# Values estimated by a neural network for real and hypothetical materials

Calculations on LiLa2SbTe5 (Pnma) with ML-r²SCAN (remark: without LO-TO splitting) yield a highest zone-center phonon frequency of 287 cm⁻¹.

With ML-r²SCAN, we obtain for InCoAl2O6 (P-1) a mean lattice thermal conductivity with one isotope of each element at 300 K by the Boltzmann equation in r2SCAN of 19 W/(m K).

Calculations on interstitial H in YCuO2 (R-3m) with ML-DD-RSH-CAM (remark: further charges may be stable) yield a transition level above valence band (+1/0) of 2.1 eV.

Calculations on NiAl(110) on LaOBr(001) (matlockite structure) with ML-r2SCAN+rVV10 with HSE06 band edges yield an electron barrier of 2.1 eV.